Values estimated by a neural network:

- GaInO3 in R32: ML-r²SCAN highest zone-center longitudinal optical phonon frequency 662 1/cm
- Zn2Pt2Al in Cmmm: ML-r²SCAN optical absorption per unit volume of a small spherical particle in water between 400 and 700 nm 23.5 μm²/μm³
- VHgSn in F-43m: ML-r²SCAN Debye temperature from the first moment of the phonon density of states 238 K
- NiCuSi2 in P-3m1: ML-r²SCAN predicted band-gap energy (incl. SOC) 0.01 eV